Machine-learning estimates, not calculations

With surrogate r2SCAN+rVV10, we obtain for bcc Ta(110)/cubic BaZrO₃(100) (remark: this method failed a lab check: work of separation) a work of separation of 1.9 J/m2.